Surrogate-model predictions

| Crystal | Case | Functional | Equilibrium binding energy at the valence band's top [eV] |
|---|---|---|---|
| diamond cubic Si | interstitial Cr atom next to an extra C atom between lattice sites | surrogate HSE06 | 0.99 |